Estimates for ideal, clean interfaces

crystal; functional; remark; work of separation [J/m²]
Fm-3m CeO2(110) on Fm-3m ThO2(110); ML-r2SCAN+rVV10; -; 2.7
cubic Cu(100) grown on orthorhombic SiS2(110); ML-r2SCAN+rVV10; this method failed a lab check: work of separation; 0.46
tetragonal CdGeAs2(100) grown on orthorhombic CuSbS2(001); ML-r2SCAN+rVV10; -; 0.66
W(100) [Pm-3n] grown on cubic Ag(111); ML-r2SCAN+rVV10; -; 3.26
orthorhombic Ga(100) grown on orthorhombic BaSi2O5(100); ML-r2SCAN+rVV10; this method failed a lab check: work of separation; 0.46
F-43m CuBr(110) on F-43m InP(110); ML-r2SCAN+rVV10; -; 0.99
P63/mmc Ti(10-11) on Fm-3m ZrO2(111); ML-r2SCAN+rVV10; this method failed a lab check: work of separation; 2.63
orthorhombic Ru5Si3(010) grown on hexagonal Ru(10-10); ML-r2SCAN+rVV10; -; 4.8
hexagonal ScAl3C3(0001) grown on hexagonal WSe2(0001); ML-r2SCAN+rVV10; -; 1.18
C2/c BiVO4(11-1) on Fm-3m RbCl(100); ML-r2SCAN+rVV10; -; 0.43
cubic LaNi2(111) grown on trigonal MgBr2(0001); ML-r2SCAN+rVV10; this method failed a lab check: work of separation; 0.38
hexagonal TaS2(0001) grown on orthorhombic YGe(111); ML-r2SCAN+rVV10; -; 1.52